Surrogate-model predictions

| Formula | Theory | Remark | Ideal work of separation [J m⁻²] |
|---|---|---|---|
| YSi(010) deposited on V3B4(001) | ML-estimated r²SCAN+rVV10 | - | 2.54 |
| P63mc PbI2(0001) [4H polytype] on P-3m1 Sm2O2Se(01-11) | ML-estimated r²SCAN+rVV10 | - | 0.16 |
| Sn-terminated Zr2SnC(0001) covered by CuPd(110) | ML-estimated r²SCAN+rVV10 | this method has passed no lab check, and failed one on pairs that react | 3.16 |
| Ti2O3(01-12) deposited on WO3(001) | ML-estimated r²SCAN+rVV10 | this method failed a lab check: work of separation | 1.66 |
| Im-3m Ta(110) on R-3m NaLuS2(0001) | ML-estimated r²SCAN+rVV10 | this method failed a lab check: work of separation | 0.41 |
| Pt(111) deposited on FeNi(101) | ML-estimated r²SCAN+rVV10 | - | 4.85 |
| CuS(0001) deposited on TaNi2(001) | ML-estimated r²SCAN+rVV10 | - | 3.04 |
| Pd(111) deposited on Nb3Al2C(100) | ML-estimated r²SCAN+rVV10 | - | 4.47 |
| Hf5Al3N(10-11) deposited on CuAl2(101) | ML-estimated r²SCAN+rVV10 | - | 3.21 |
| Sn(110) deposited on MoC(11-20) | ML-estimated r²SCAN+rVV10 | - | 2.32 |
| Mo(111) deposited on Hf(10-10) | ML-estimated r²SCAN+rVV10 | - | 4.46 |
| Al(110) deposited on TbTe(100) | ML-estimated r²SCAN+rVV10 | - | 0.9 |
| Fm-3m TiN(100) on Fd-3m CoAl2O4(100) | ML-estimated r²SCAN+rVV10 | this method failed a lab check: work of separation | 2.39 |
| monoclinic BiVO4(010) deposited on Rb2SnCl6(111) | ML-estimated r²SCAN+rVV10 | - | 0.28 |
| I-43d Y2C3(110) on P4/nmm AgLaOS(001) | ML-estimated r²SCAN+rVV10 | this method failed a lab check: work of separation | 2.32 |
| PdCoO2(0001) deposited on PtSi(100) | ML-estimated r²SCAN+rVV10 | - | 4.63 |
| CoSn2(100) deposited on Cs2PtCl6(111) | ML-estimated r²SCAN+rVV10 | this method failed a lab check: work of separation | 0.32 |
| NaCl(100) deposited on BiCuS2(001) | ML-estimated r²SCAN+rVV10 | - | 0.24 |
| V2GaC(10-10) deposited on In(101) | ML-estimated r²SCAN+rVV10 | - | 1.48 |
| ZrAl3(001) deposited on Fe(110) | ML-estimated r²SCAN+rVV10 | - | 3.87 |
| Pm-3m YZn(100) on Im-3m Ra(110) | ML-estimated r²SCAN+rVV10 | - | 1.42 |
| Im-3m Li(111) on Fm-3m LiCl(100) | ML-estimated r²SCAN+rVV10 | this method failed a lab check: work of separation | 0.32 |
| bcc W(110) deposited on BaSi2O5(100) | ML-estimated r²SCAN+rVV10 | this method failed a lab check: work of separation | 0.25 |
| Ag4SiO4(111) deposited on BeF2(10-10) | ML-estimated r²SCAN+rVV10 | - | 0.87 |
| WN(10-12) deposited on IrO2(110) | ML-estimated r²SCAN+rVV10 | - | 3.97 |
| PbSb2O6(10-11) deposited on triclinic HfZrO4(101) [baddeleyite (-101)] | ML-estimated r²SCAN+rVV10 | - | 1.99 |
| FeRh(111) deposited on ScTe(10-13) | ML-estimated r²SCAN+rVV10 | - | 2.92 |
| P42/mnm IrO2(110) on Cmcm LaRh(001) | ML-estimated r²SCAN+rVV10 | - | 3.32 |
| ZnTiO3(0001) deposited on InS(010) | ML-estimated r²SCAN+rVV10 | - | 0.44 |
| TiN(100) deposited on GdAlO3(001) | ML-estimated r²SCAN+rVV10 | this method failed a lab check: work of separation | 1.51 |
| Pca21 PtGeSe(010) on Pbam PbZrO3(001) | ML-estimated r²SCAN+rVV10 | - | 0.73 |
| HfGe2(010) deposited on NdPdBi(110) | ML-estimated r²SCAN+rVV10 | this method failed a lab check: work of separation | 1.96 |